Estimates, from a fitted model

Columns: ML-estimated linear thermal expansion coefficient [10⁻⁶/K]; ML-estimated volume per atom [Å³ per atom]; ML-estimated enthalpy of formation from the elements [eV atom⁻¹]
Gd3As3Se4 | 13, 23.2, -1.53
Ti5.4Hf0.6Si2B (No. 189) | 9, 15.16, -0.69
Sr4LuLa3O10 (strontium lutetium lanthanum oxide) (No. 8) | 11, 16.65, -3.45
FeH8Br2O4 | 24, 11.51, -1.00
TaC5Pt4 | 6.8, 12.13, 0.17
Sr0.2Eu0.8Zn2P2 (strontium europium zinc phosphide) | 12, 20.6, -0.87
HgCl1.94Br0.06 | 37, 27.9, -0.77
O0.14Ir0.86 | 5.4, 13.64, -0.05